Machine-learning estimates, not calculations

Ir(100)/Cs₂PtC₂(10-10) interface / ML-r2SCAN+rVV10 (remark: this method failed a lab check: work of separation) / work of separation 0.97 J/m²
ScRh₃(110)/SiS₂(010) interface / ML-r2SCAN+rVV10 (remark: this method failed a lab check: work of separation) / work of separation 1.84 J/m²
Fm-3m YSe(100) on Fd-3m C(111) / ML-r2SCAN+rVV10 (remark: this method failed a lab check: work of separation) / work of separation 3.28 J/m²
Fd-3m HfW2(110) on Pm-3m LaZn(110) / ML-r2SCAN+rVV10 / work of separation 3.55 J/m²
LaZn(110)/AuSn(0001) interface / ML-r2SCAN+rVV10 / work of separation 2.53 J/m²
ZrB₂(10-11)/monoclinic Ga₂O₃(100) interface / ML-r2SCAN+rVV10 (remark: this method failed a lab check: work of separation) / work of separation 1.16 J/m²
Pnnm Pd2B(101) on P42/nmc ZrO2(100) / ML-r2SCAN+rVV10 (remark: this method failed a lab check: work of separation) / work of separation 1.14 J/m²
Pm-3m TmIn3(100) on R32 Ni3Se2(10-11) / ML-r2SCAN+rVV10 / work of separation 1.72 J/m²